A fitted model's guesses for known or invented materials.

Calculations on BaPtAl2 (Cmcm) with ML-r2SCAN meta-GGA yield a permittivity at 633 nm (ε2) of 10.